These calculated values have been blurred a little, so none is exact

Formula	Symmetry	Case	Theory	Remark	Result
2H-WS$_2$	-	H interstitial defect neighboring a Cl substitutional on S	approximate HSE06 hybrid DFT	-	(0/−) thermodynamic transition level above the valence band edge 0.91 eV
cubic In$_2$O$_3$	-	missing In atom neighboring a N substitutional on O	approximate HSE06 hybrid DFT	-	E$_{bind}$ ($\mathrm{N_{O}}$ (q = +2) + $\mathrm{v_{In}}$ (q = 0) → ($\mathrm{N_{O}}$-$\mathrm{v_{In}}$) (q = +2), positive = bound) 5.6 eV
hafnium oxide HfO$_2$	Pca2$_1$	migration of the $\mathrm{S_{O}}$–$\mathrm{v_{O}}$ pair, polar orthorhombic, 2+ charge state	approximate HSE06 hybrid DFT	-	E$_m$ along [0 0 1] 1.66 eV
MgO	Fm-3m	P migration by the interstitial mechanism, rock-salt, charge +3	approximate HSE06 hybrid DFT	-	energy barrier for three-dimensional migration 1.84 eV
gallium oxide Ga$_2$O$_3$	C2/m	Ta hopping between interstitial positions, β-phase, 3+ charge state	approximate r2SCAN meta-GGA	In r2SCAN a form with the displaced host atom further from the guest, or the host further rearranged, lies up to 0.5 eV below the lowest compact form	E$_m$ along [0 0 1] 1.5 eV
rutile GeO2	P42/mnm	vacancy of Ge next to a vacancy of O	approximate HSE06 hybrid DFT	the host may rearrange around v_Ge–v_O(+1); v_Ge–v_O can rearrange into a lower defect	(+/−) thermodynamic transition level above the valence band edge 1.17 eV
Y2O3	Ia-3	Fe migration by the interstitial mechanism, bixbyite, charge 0, unpaired electrons: 2	approximate r2SCAN meta-GGA	-	energy barrier for three-dimensional migration 1.12 eV
BN	F-43m	missing B atom neighboring a Si substitutional on B	approximate HSE06 hybrid DFT	-	E$_{bind}$ (neutral pair from neutral constituents, positive = bound) 4.93 eV
theta-Al$_2$O$_3$	-	Ga substitutional on Al neighboring a Ga substitutional on Al	approximate HSE06 hybrid DFT	-	E$_{bind}$ ($\mathrm{Ga_{Al}}$ (q = 0) + $\mathrm{Ga_{Al}}$ (q = 0) → ($\mathrm{Ga_{Al}}$-$\mathrm{Ga_{Al}}$) (q = 0), positive = bound) 0.07 eV
zirconium oxide ZrO$_2$	P2$_1$/c	Pd hopping between interstitial positions, monoclinic, 2+ charge state	approximate r2SCAN meta-GGA	-	migration energy for two-dimensional diffusion in the (1 0 0) plane 3.47 eV
zinc-blende GaP	F-43m	N on P's site next to interstitial H	approximate HSE06 hybrid DFT	-	(+/0) thermodynamic transition level above the valence band edge 1.55 eV
diamond-cubic Ge	-	single vacancy	approximate HSE06 hybrid DFT	at or just beyond a band edge in HSE06	(+/0) thermodynamic transition level below the conduction band edge 0.99 eV
wurtzite AlN	P63mc	O on N's site next to a vacancy of N	approximate HSE06 hybrid DFT	-	E$_{bind}$ (neutral pair from neutral constituents, positive = bound) 1.43 eV
4H-SiC	-	Be substitutional on Si neighboring an Al substitutional on Si	approximate HSE06 hybrid DFT	-	E$_{bind}$ ($\mathrm{Al_{Si}}$ (q = -1) + $\mathrm{Be_{Si}}$ (q = -2) → ($\mathrm{Al_{Si}}$-$\mathrm{Be_{Si}}$) (q = -3), positive = bound) -1.17 eV
W	Im-3m	migration of the $\mathrm{Mn_{W}}$–$\mathrm{v_{W}}$ pair, bcc	approximate r2SCAN meta-GGA	-	energy barrier for three-dimensional migration 2.01 eV
α-quartz SiO$_2$	P3$_2$21	H interstitial defect neighboring an Al substitutional on Si	approximate HSE06 hybrid DFT	Al_Si–H_i(-2) is lower with its parts further apart	(0/2−) thermodynamic transition level above the valence band edge 5.99 eV
HfZrO4	Pc	W on Hf's site next to a vacancy of O, an ordered alloy	approximate HSE06 hybrid DFT	-	(2+/+) thermodynamic transition level below the conduction band edge 2.01 eV
AlAs	F-43m	Sn migration by the vacancy mechanism, zinc-blende, on Al's site, paired with a vacancy of Al, charge -2	approximate r2SCAN meta-GGA	-	energy barrier for three-dimensional migration 1.98 eV
indium gallium zinc oxide InGaZnO$_4$	P2/m	missing Ga atom neighboring a Si substitutional on Ga, compositionally ordered alloy	approximate HSE06 hybrid DFT	the host may rearrange around Si_Ga–v_Ga(+1); Si_Ga–v_Ga can rearrange into a lower defect; the host may rearrange around v_Ga(0); v_Ga can rearrange into a lower defect	E$_{bind}$ (Fermi level at the valence band maximum, positive = bound) 0.78 eV
yttrium fluoride YF$_3$	Pnma	Ni hopping between interstitial positions, orthorhombic, neutral charge state	approximate r2SCAN meta-GGA	-	E$_m$ along [0 1 0] 0.76 eV
C	Fd-3m	S on C's site next to Si on C's site	approximate HSE06 hybrid DFT	-	(0/−) thermodynamic transition level above the valence band edge 5 eV
alpha-GaN	-	H interstitial defect neighboring a Li substitutional on Ga	approximate HSE06 hybrid DFT	-	(0/−) thermodynamic transition level above the valence band edge 0.39 eV
tin oxide SnO$_2$	P4$_2$/mnm	N hopping between interstitial positions, rutile, 1+ charge state, unpaired electrons: 2	approximate r2SCAN meta-GGA	If the spin changes on the way, to 0 unpaired electrons, the barrier in r2SCAN could be as low as 1.06 eV; If the spin changes on the way, to 0 unpaired electrons, the barrier in HSE06 could be as low as 1.03 eV	E$_m$ along [1 -1 0] 1.37 eV
zinc-blende GaAs	-	Li interstitial defect neighboring antisite Ga on the As sublattice	approximate HSE06 hybrid DFT	-	E$_{bind}$ (Fermi level at the valence band maximum, positive = bound) 0.06 eV
cobalt silicide CoSi$_2$	Fm-3m	migration of the $\mathrm{Mo_{Co}}$–$\mathrm{v_{Co}}$ pair, fluorite-type	approximate r2SCAN meta-GGA	-	energy barrier for three-dimensional migration 3.12 eV
CuAu-I ordered In$_{0.5}$Ga$_{0.5}$As	-	Si substitutional on In neighboring a S substitutional on As, compositionally ordered alloy	approximate HSE06 hybrid DFT	-	E$_{bind}$ (Fermi level at the valence band maximum, positive = bound) -0.39 eV
wurtzite BeO	P6$_3$mc	H interstitial defect neighboring a B substitutional on Be	approximate HSE06 hybrid DFT	B_Be–H_i(-4) may not be converged	(2−/4−) thermodynamic transition level above the valence band edge 8.73 eV
β-Si$_3$N$_4$	-	antisite Si on the N sublattice neighboring antisite Si on the N sublattice	approximate HSE06 hybrid DFT	-	E$_{bind}$ ($\mathrm{Si_{N}}$ (q = -1) + $\mathrm{Si_{N}}$ (q = -1) → ($\mathrm{Si_{N}}$-$\mathrm{Si_{N}}$) (q = -2), positive = bound) 0.31 eV
antiferrodistortive TiSrO$_3$	-	H interstitial defect neighboring a missing O atom	approximate HSE06 hybrid DFT	sensitive to the host's soft mode; the perfect host can distort, which the reference lacks; the atom fills the vacancy	E$_{bind}$ (neutral pair from neutral constituents, positive = bound) 2.29 eV
sphalerite-type CdTe	-	missing Cd atom neighboring an As substitutional on Te	approximate HSE06 hybrid DFT	the host may rearrange around As_Te–v_Cd(0); As_Te–v_Cd can rearrange into a lower defect	E$_{bind}$ (neutral pair from neutral constituents, positive = bound) 0.99 eV
sinoite (Si$_2$N$_2$O)	-	F substitutional on O neighboring a B substitutional on Si	approximate HSE06 hybrid DFT	B_Si–F_O(-2) is lower with its parts further apart; the host may rearrange around B_Si–F_O(-2)	E$_{bind}$ (Fermi level at the conduction band minimum, positive = bound) -1.27 eV
zinc-blende GaSb	-	Zn substitutional on Ga neighboring a Si substitutional on Sb	approximate HSE06 hybrid DFT	-	E$_{bind}$ ($\mathrm{Si_{Sb}}$ (q = -1) + $\mathrm{Zn_{Ga}}$ (q = -1) → ($\mathrm{Si_{Sb}}$-$\mathrm{Zn_{Ga}}$) (q = -2), positive = bound) -0.97 eV